Estimated by a model fitted to DFT

| Crystal | Symmetry | System | Functional | Result |
|---|---|---|---|---|
| cubic Y2O3 | Ia-3 | Ca on Y's site next to I on O's site | ML-estimated DFT-HSE06 | association energy (Ca_Y[-1] + I_O[+2] -> (Ca_Y-I_O)[+1], positive means attraction) 1.25 eV |
| zincblende GaAs | F-43m, cubic | Be dopant on a Ga site neighboring a Mo dopant on a Ga site | estimated DFT-HSE06 | association energy (Be_Ga[-1] + Mo_Ga[0] -> (Be_Ga-Mo_Ga)[-1], positive means attraction) 0.06 eV |
| 4H-SiC | P63mc | Si on C's site next to a vacancy of Si | ML-predicted DFT-HSE06 | association energy (Si_C[+1] + V_Si[0] -> (Si_C-V_Si)[+1], positive means attraction) 3.18 eV |
| C | Fd-3m, cubic | Si at a substitutional site neighboring F in an interstitial position | estimated DFT-HSE06 | association energy (Fermi energy at the conduction band edge, positive means attraction) -0.22 eV |
| Ge-I | - | In at a substitutional site neighboring N in an interstitial position | surrogate DFT-HSE06 | association energy (Fermi energy at the valence band edge, positive means attraction) 0.75 eV |
| wurtzite AlN | P63mc | Fe on Al's site next to W on Al's site | ML-predicted DFT-HSE06 | association energy (Fe_Al[-1] + W_Al[+1] -> (Fe_Al-W_Al)[0], positive means attraction) 0.86 eV |
| quartz (SiO2) | P3_221, trigonal | Fe dopant on a Si site neighboring a Hf dopant on a Si site | estimated DFT-HSE06 | association energy (Fe_Si[+1] + Hf_Si[0] -> (Fe_Si-Hf_Si)[+1], positive means attraction) 0.31 eV |
| tetragonal GeO2 | - | Al dopant on a Ge site neighboring a S dopant on an O site | ML-estimated DFT-HSE06 | association energy (Al_Ge[-1] + S_O[+1] -> (Al_Ge-S_O)[0], positive means attraction) 0.61 eV |
| wurtzite GaN | P6_3mc, hexagonal | Sn dopant on a Ga site neighboring the N self-interstitial | surrogate DFT-HSE06 | association energy (Sn_Ga[+1] + N_i[-1] -> (Sn_Ga-N_i)[0], positive means attraction) 0.68 eV |
| monoclinic Ga2O3 | - | La dopant on a Ga site neighboring a Zn dopant on a Ga site | estimated DFT-HSE06 | association energy (La_Ga[0] + Zn_Ga[+1] -> (La_Ga-Zn_Ga)[+1], positive means attraction) 0.35 eV |
| h-BN | P6_3/mmc, hexagonal | La dopant on a B site neighboring the N self-interstitial | ML-DFT-HSE06 | association energy (Fermi energy at the conduction band edge, positive means attraction) 1.68 eV |
| hafnon (HfSiO4) | - | Cl dopant on an O site neighboring a Si monovacancy | ML-predicted DFT-HSE06 | association energy (Fermi energy at the valence band edge, positive means attraction) 3.81 eV |
| rutile TiO2 | P42/mnm | Ga on Ti's site next to interstitial C | ML-estimated DFT-HSE06 | association energy (Ga_Ti[-1] + C_i[-1] -> (Ga_Ti-C_i)[-2], positive means attraction) 0.19 eV |
| β-Si3N4 | P63/m | Ga on Si's site next to interstitial H | ML-predicted DFT-HSE06 | association energy (Ga_Si[-1] + H_i[-1] -> (Ga_Si-H_i)[-2], positive means attraction) -0.46 eV |
| α-Al2O3 | R-3c, rhombohedral | C dopant on an Al site neighboring a Sr dopant on an Al site | ML-DFT-HSE06 | association energy (Fermi energy at the conduction band edge, positive means attraction) 1.21 eV |
| monoclinic HfO2 | P21/c | Mo on Hf's site next to interstitial Cu | surrogate DFT-HSE06 | association energy (Mo_Hf[+2] + Cu_i[+2] -> (Mo_Hf-Cu_i)[+4], positive means attraction) -0.78 eV |
| ZnGaInO4 | P2/m, monoclinic | Sn dopant on a Ga site neighboring a Ta dopant on an In site, ordered arrangement of the alloy atoms | ML-DFT-HSE06 | association energy (Fermi energy at the valence band edge, positive means attraction) -0.47 eV |
| monoclinic ZrO2 | P21/c | Al on Zr's site next to K on Zr's site | surrogate DFT-HSE06 | association energy (neutral defects, positive means attraction) 2.26 eV |
| diamond cubic Si | - | B at a substitutional site neighboring S at a substitutional site | ML-DFT-HSE06 | association energy (Fermi energy at mid-gap, positive means attraction) 0.77 eV |
| MgO | Fm-3m | C on O's site next to a vacancy of O | ML-predicted DFT-HSE06 | association energy (C_O[-1] + V_O[0] -> (C_O-V_O)[-1], positive means attraction) 0.65 eV |
| zincblende SiGe | F-43m, cubic | Se dopant on a Si site neighboring Na in an interstitial position, ordered arrangement of the alloy atoms | ML-DFT-HSE06 | association energy (neutral defects, positive means attraction) 0.46 eV |
| HfZrO4 | Pc | La on Hf's site next to interstitial Zr, an ordered alloy | ML-estimated DFT-HSE06 | association energy (La_Hf[-1] + Zr_i[+4] -> (La_Hf-Zr_i)[+3], positive means attraction) 1.08 eV |
| zincblende GaP | F-43m, cubic | Fe dopant on a Ga site neighboring a Li dopant on a Ga site | estimated DFT-HSE06 | association energy (Fe_Ga[0] + Li_Ga[0] -> (Fe_Ga-Li_Ga)[0], positive means attraction) 0.42 eV |
| antiferrodistortive TiSrO3 | - | Nb dopant on a Sr site neighboring a Zn dopant on a Sr site | ML-estimated DFT-HSE06 | association energy (Nb_Sr[+2] + Zn_Sr[0] -> (Nb_Sr-Zn_Sr)[+2], positive means attraction) 0.19 eV |
| bixbyite In2O3 | Ia-3 | Ga on In's site next to interstitial Cr | ML-estimated DFT-HSE06 | association energy (Fermi energy at mid-gap, positive means attraction) 0.52 eV |
| romarchite (SnO) | - | La dopant on a Sn site neighboring a N dopant on an O site | estimated DFT-HSE06 | association energy (La_Sn[+1] + N_O[-1] -> (La_Sn-N_O)[0], positive means attraction) 0.36 eV |
| 2H-MoS2 | P6_3/mmc, hexagonal | Na dopant on a Mo site neighboring a Ti dopant on a Mo site | surrogate DFT-HSE06 | association energy (Na_Mo[-1] + Ti_Mo[-1] -> (Na_Mo-Ti_Mo)[-2], positive means attraction) 0.52 eV |
| cubic CdTe | - | Br dopant on a Te site neighboring an In dopant on a Cd site | ML-predicted DFT-HSE06 | association energy (Br_Te[+1] + In_Cd[+1] + 2 e⁻ -> (Br_Te-In_Cd)[0], positive means attraction) 0.06 eV |
| zincblende InP | - | B dopant on an In site neighboring a P monovacancy | estimated DFT-HSE06 | association energy (Fermi energy at the conduction band edge, positive means attraction) -0.11 eV |